Machine-learning estimates, not calculations

monoclinic HfO2 [P21/c], Ag on Hf's site next to Ta on Hf's site by ML-HSE06 (remark: shallow levels aren't counted) → charge transition level (-1/-2) below the conduction band minimum 3.9 eV
alpha-quartz SiO2, 1NN complex of Sr substituting for Si with Cu at an interstitial site by surrogate HSE06 (remark: shallow levels aren't counted) → charge transition level (0/-1) below the conduction band minimum 4.86 eV
bixbyite In2O3 [Ia-3], P substituting for O immediately neighbouring interstitial F by ML-predicted HSE06 (remark: shallow levels aren't counted) → transition level below conduction band (+2/0) 0.68 eV
C [Fd-3m], nearest-neighbour pair of N on the C sublattice and Co at a site normally held by C by estimated HSE06 (remark: shallow levels aren't counted) → 0/-1 thermodynamic level below the CBM 0.95 eV
2H-WS2 [P63/mmc], Ge_W-V_W pair by ML-predicted HSE06 (remark: shallow levels aren't counted) → E_C − ε(-2/-3) 0.27 eV
wurtzite ZnO, single P atom replacing Zn and the Ge_Zn substitutional defect on neighbouring sites by estimated HSE06 (remark: shallow levels aren't counted) → E_C − ε(+5/+3) 1.57 eV